A fitted model's guesses for known or invented materials (not first-principles results).

formula  space group  system  functional  result
SrPrO2I  Cmcm  -  ML-r2SCAN meta-GGA  elastic stiffness C13 24 GPa
RbGeH3  P2_1/m  -  ML-r2SCAN meta-GGA  energy separation to the next conduction band 0.43 eV
Y12ZnCu6  Im-3  -  ML-r2SCAN meta-GGA  maximum magnetic moment on an individual atom 0.066 μB
InSb(100) with a NdGa2(10-11) overlayer  -  -  ML-r2SCAN+rVV10  minimum distance across the interface d_min 2.69 Å
NpCl3  P6_3/mcm  -  ML-r2SCAN+rVV10  cohesive energy E_c including the spin-orbit interaction 4.55 eV per atom
Ga3NiCo2Zr3  P-62m  -  ML-r2SCAN meta-GGA  maximum integrated spin magnetization within an atomic sphere 1.08 μB
CrBr2O6  C2/c  -  ML-r2SCAN+rVV10 and r2SCAN  electron-polaron binding energy E_b 127 meV
InCsTe2  I4/mcm  temperature: 300 K  ML-r2SCAN meta-GGA  phonon thermal diffusivity 1.33 mm²/s
Ca4Fe2O7  P6_3mc  -  ML-DFT (PBEsol)  modulus of elasticity 133 GPa
CsSc3Se2O6F6  P-3m1  -  ML-r2SCAN meta-GGA  m_h (∥ ab) 5.3 m0
Mg5Te4Se  P3m1  -  ML-r2SCAN+rVV10 shifted to the HSE06 gap  direct absorption onset at α = 1 μm⁻¹ 3.25 eV
RbMoO5SbCl  P4/nmm  -  ML-r2SCAN+U  gap to the next-higher conduction band in the same spin channel 0.01 eV
C24H18CuN8O2  P-1  -  ML-HSE06 hybrid DFT  predicted smallest direct gap 3.19 eV
ZnPt2Sr3  Pnma  -  ML-r2SCAN meta-GGA  RMS Fermi velocity 3.40 ×10⁵ m/s
AgPd4Sc3  R-3m  -  ML-r2SCAN meta-GGA  volume-normalised absorption cross-section of a small spherical particle in water over 400–700 nm 23.8 μm²/μm³
Ir3Co5In2La2Ba6O28  P4/nmm  -  ML-r2SCAN+U  spectral position of the reflectivity minimum 520 nm
B10H16N2S4  R-3  -  ML-HSE06 hybrid DFT  predicted smallest direct gap 5.16 eV
CaCuF4  I4/mcm  -  ML-r2SCAN meta-GGA  in-plane (ab) electron effective mass 33 m0
VNiO3F  P-1  temperature: 300 K  ML-r2SCAN meta-GGA  κ-weighted median phonon speed 3.41 km s⁻¹
PtCs2Br6  Fm-3m  -  ML-r2SCAN+rVV10 shifted to the HSE06 gap  static refractive index n(0) 2.07
WZr2Se7  P-3m1  -  ML-r2SCAN+rVV10  universal anisotropic index 4.4
Zn3Sr2Si4  C2/m  -  ML-r2SCAN meta-GGA  spectral reflectance R(λ) at 650 nm 48.7 %
Rh3Cu3Ga5Zn15La5  P222  -  ML-r2SCAN meta-GGA  bare intraband plasma frequency ħω_p 3.04 eV
SrGa2I8  C2/m  -  ML-HSE06 hybrid DFT  predicted smallest direct gap including spin–orbit coupling (SOC) 2.93 eV